# Machine-learning estimates for materials that may not exist (not simulated directly)

formula & symmetry & method & hole effective mass along the c axis [m₀] \\
\hline
Bi2 F1 Ga1 O4 & P4/mmm & ML-r2SCAN & 1.51 \\
As6 K2 Ni3 O34 Si6 V3 & I4mm & ML-r2SCAN+U & 31 \\
Ba3 Pt1 Se2 & Immm & ML-r2SCAN+rVV10 & 1.71 \\
Cl2 F4 Rb2 Ru1 & Fmmm & ML-r2SCAN & 5.1 \\
C₁₂H₁₂MgO₆ & I-4 & ML-r2SCAN+rVV10 & 9.4 \\
Ca1 F6 Ni1 Rb2 & P4/mmm & ML-r2SCAN+U & 12.7 \\
Bi1 Fr1 Mo2 O8 & I-4 & ML-r2SCAN & 8.0 \\
K2RhAlO4 & P-3m1 & ML-r2SCAN+U & 6.7 \\